* Cu2CdSiTe2Se2 in Fmm2, Cd monovacancy (VCd), in the growth environment that most promotes this defect: ML-r²SCAN with HSE06 band edges (remark: further charges may be stable) E_form (EF at midgap) 0.49 eV
* PtGeSe3 in C2/m: ML-r²SCAN+rVV10 average electron effective mass 0.36 m₀